Machine-learning estimates, not calculations

Formula	Space group	System	Method	Result
zinc-blende BAs	-	Li on B moving with a neighbouring V_B [+1]	surrogate r2SCAN	energy barrier for diffusion (excluding formation) 3.24 eV
SiC	-	substitutional Zr on the C sublattice diffusing with a C vacancy with charge 0, 4H	estimated r2SCAN	migration enthalpy 5.8 eV
In0.5Ga0.5As, with In and Ga in alternate (001) planes (the real alloy is mostly random)	-	Be_i in the 0 charge state	ML-predicted HSE06	migration barrier 0.89 eV
In2O3	-	Nb in interstitial configuration, q = +5, bixbyite	ML-estimated HSE06	rate-limiting migration barrier 1.52 eV
Si3N4	P63/m	lutetium migration by the interstitial mechanism, β-phase, charge +1	surrogate r2SCAN	kinetic barrier to long-range diffusion 0.47 eV
CdTe	-	-3 state of vacancy-assisted Cu on Cd sites (with V_Cd), zinc-blende	ML-predicted r2SCAN	diffusion barrier 1.26 eV
WC-type TaN	-	Si_N–V_N complex	ML-estimated r2SCAN	diffusion barrier 5.24 eV
Al2O3	-	+4 state of the Mo interstitial, θ-phase	ML-estimated HSE06	activation energy for migration 1.72 eV
zinc-blende ZnS	-	Zn-site Sr with an adjacent Zn vacancy carrying total charge -2	surrogate r2SCAN	hopping barrier for long-range diffusion 1.7 eV
TiO2	I41/amd	Ni_int(+3), anatase	ML-predicted r2SCAN	rate-limiting migration barrier 0.86 eV
Si2N2O	Cmc21	Co migration by the interstitial mechanism, orthorhombic, charge +2	surrogate HSE06	kinetic barrier to long-range diffusion 0.47 eV
fluorite CaF2	-	Sn interstitial, q = 0	surrogate r2SCAN	rate-limiting migration barrier 0.78 eV
Y2O3	-	W interstitial in charge state 0, bixbyite	ML-predicted r2SCAN	activation energy for migration 1.86 eV
monoclinic HfO2	-	Be_Hf–V_Hf pair with charge -6	ML-HSE06	kinetic barrier to long-range diffusion 1.86 eV
C	Fd-3m	As migration by the interstitial mechanism, diamond-cubic, charge 0	ML-r2SCAN	migration barrier 4.16 eV
WSe2	P63/mmc	interstitial Sb atoms with charge +3, bulk 2H	estimated HSE06	migration barrier 1.6 eV
HfSiO4	-	interstitial Pt in the +1 charge state, zircon-type	ML-r2SCAN	migration energy 0.65 eV
Ge	Fd-3m	Mg hopping via vacancies, diamond-cubic, on Ge's site, paired with a vacancy of Ge, charge -3	surrogate r2SCAN	migration barrier 1.19 eV
tetragonal ZrO2	-	-4 state of Zr-site Hf with an adjacent Zr vacancy	surrogate r2SCAN	rate-limiting migration barrier 3.25 eV
ZnTe	F-43m	migration of interstitial B, zinc-blende, charge +3	ML-estimated r2SCAN	migration barrier 0.95 eV
rhombohedral YOF	-	Ba_Y + V_Y complex in the -4 charge state	ML-predicted r2SCAN	long-range migration barrier 2.96 eV
orthorhombic YF3	-	Sb atom at an interstitial site with charge +1	estimated HSE06	hopping barrier for long-range diffusion 0.95 eV
La2O3	P-3m1	Sn migration by the interstitial mechanism, hexagonal, charge +2	surrogate r2SCAN	rate-limiting migration barrier 1.18 eV
zinc-blende ZnSe	-	diffusing Bi interstitials in charge state +1	estimated r2SCAN	kinetic barrier to long-range diffusion 0.87 eV
rock-salt MgO	-	As_O bound to a nearest-neighbour O vacancy [-1]	surrogate r2SCAN	diffusion barrier 4.69 eV
AlN	-	S_N + V_N complex carrying total charge -2, wurtzite	ML-estimated HSE06	migration barrier 5.13 eV
Si	-	Zr(i)^+4, diamond-cubic	ML-predicted r2SCAN	migration barrier 1.61 eV
LiTaO3	R3c	+1 state of interstitially diffusing Co, rhombohedral	estimated r2SCAN	diffusion barrier 1.21 eV
tetragonal OSn	-	vanadium interstitial migration, q=+5	ML-DFT-r2SCAN	migration barrier 1.14 eV
α-quartz SiO2	-	C in interstitial configuration in the +2 charge state	ML-HSE06	energy barrier for diffusion (excluding formation) 1.63 eV
GaP	-	La interstitial, q = +3, zinc-blende	surrogate r2SCAN	migration energy 1.58 eV
Nb	-	Bi_Nb-V_Nb pair, bcc	estimated r2SCAN	migration barrier 1.13 eV